These calculated values have been blurred a little, so none is exact

formula & space group & case & theory & remark & result \\
\hline
alpha-alumina & #167 & zirconium–zirconium defect pair (Zr_Al–Zr_Al) & approximate HSE06 hybrid DFT & - & binding energy (positive if they attract) (Zr_Al(0) + Zr_Al(0) → Zr_Al–Zr_Al(0)) 2.05 eV \\
HfO2 & Pca21 & C on O's site next to Si on Hf's site & approximate HSE06 hybrid DFT & some electrons of C_O–Si_Hf(-4) may be the host's own & transition level above valence band (-2/-4) 5.44 eV \\
HZO (HfZrO4) & #7 & zirconium–oxygen divacancy (Va_Zr–Va_O), modeled as an ordered alloy & approximate HSE06 hybrid DFT & the host may rearrange around v_O–v_Zr(+1); the host may rearrange around v_Zr(-1); v_Zr can rearrange into a lower defect & binding energy (positive if they attract) (v_O(+2) + v_Zr(-1) → v_O–v_Zr(+1)) 1.73 eV \\
α-quartz SiO2 & P3221 & C on O's site next to Hf on Si's site & approximate HSE06 hybrid DFT & C_O–Hf_Si(+4) can rearrange into a lower defect; C_O–Hf_Si(+4) has rearranged away from the named sites; C_O–Hf_Si(+4) may not be converged; the host may rearrange around C_O–Hf_Si(+4) & binding energy (positive if they attract) (C_O(+2) + Hf_Si(0) + 2 h⁺ → C_O–Hf_Si(+4)) 2.39 eV \\
hexagonal lanthanum oxide & - & interstitial manganese diffusion, q=+3, unpaired electrons: 4 & approximate r2SCAN meta-GGA & The lowest form's or the saddle's largest moves, in the smaller cell and then in HSE06, add up to over 0.8 Å, so HSE06's value is less sure & migration barrier (within the (0 0 1) plane) 0.9 eV \\
CaF2 & Fm-3m & interstitial F next to interstitial F & approximate HSE06 hybrid DFT & - & binding energy (positive if they attract) (between neutral defects) 0.29 eV \\
4H-SiC & P63mc & vacancy of C next to a vacancy of C & approximate HSE06 hybrid DFT & - & transition level above valence band (-1/-2) 2.69 eV \\
wurtzite aluminum nitride & - & zinc–oxygen defect pair (Zn_Al–O_N) & approximate HSE06 hybrid DFT & - & binding energy (positive if they attract) (Fermi level at the valence band's top) 0.09 eV \\